compound, symmetry, case, method, remark, result
Ba2 In6 Pt1, "P3̄m1, #164", -, ML-r²SCAN, -, Drude plasma frequency 4.01 eV
Be1 F1 O4 P1 Zn1, "P2₁/c, #14", -, ML-r²SCAN, -, ε(0) 6.25
Ru(112̄0) contact to ML InSe, -, -, ML-r2SCAN+rVV10 with HSE06 band edges, this method failed a lab check, Ec − EF at the interface 1.03 eV
Cd3 Mg1 Se4, "I4̄2m, #121", "point defect Seᵢ, in the growth regime where the defect forms most readily", ML-r2SCAN with HSE06 band edges, further charges may be stable, energy of defect formation with the Fermi level at the gap centre 1.53 eV